# Approximate values from a learned model for known or invented materials (not calculations)

Zn2AlY (space group P21/m)
functional: ML-DFT (r2SCAN)
unscreened plasma frequency: 4.2 eV

tetragonal Ti-Ru-Ga compound Ti4Ru5Ga (space group P4/mmm)
functional: ML-DFT (r2SCAN)
unscreened plasma frequency: 4.0 eV

orthorhombic Ba-Al-Ag compound Ba4AlAg3 (space group Pmm2)
functional: ML-DFT (r2SCAN)
unscreened plasma frequency: 2.5 eV

orthorhombic Rh-Pt-Cu compound Rh3PtCu2 (space group Cmmm)
functional: ML-DFT (r2SCAN)
unscreened plasma frequency: 4.8 eV

orthorhombic scandium hafnium nitride ScHf2N3 (space group Immm)
functional: ML-DFT (r2SCAN)
r2SCAN plasma frequency: 7.3 eV

triclinic Mo2Eu3Sr2KO12 (space group P1)
functional: ML-DFT (r2SCAN)
unscreened plasma frequency: 0.4 eV

orthorhombic silver copper hafnium oxide AgCuHfO4 (space group Imma)
functional: ML-r2SCAN+U
unscreened plasma frequency: 1.0 eV

tetragonal Ni-Cu-Al compound Ni6CuAl (space group P4/mmm)
functional: ML-DFT (r2SCAN)
unscreened plasma frequency: 5.2 eV

triclinic Sc-Mg-In compound Sc2Mg2In (space group P1)
functional: ML-DFT (r2SCAN)
unscreened plasma frequency: 2.6 eV

monoclinic Ca4Zn3Cr2As3Pd8 (space group Pm)
functional: ML-DFT (r2SCAN)
unscreened plasma frequency: 2.4 eV

orthorhombic Ru-Al-Ga compound RuAlGa (space group Ccce)
functional: ML-DFT (r2SCAN)
unscreened plasma frequency: 1.3 eV

triclinic Rh4IrNi3CuCo3Hf4 (space group P1)
functional: ML-DFT (r2SCAN)
unscreened plasma frequency: 2.9 eV

orthorhombic yttrium nickel silicide Y2Ni5Si4 (space group Fmmm)
functional: ML-DFT (r2SCAN)
unscreened plasma frequency: 3.8 eV

cubic Ti-Ta-V compound TiTa2V2 (space group Fd-3m)
functional: ML-DFT (r2SCAN)
unscreened plasma frequency: 3.3 eV

orthorhombic La-Mg-Hf compound LaMg7Hf5 (space group Imm2)
functional: ML-DFT (r2SCAN)
unscreened plasma frequency: 2.3 eV

orthorhombic PdCo4Al3Y4La4 (space group Pmmm)
functional: ML-DFT (r2SCAN)
unscreened plasma frequency: 2.1 eV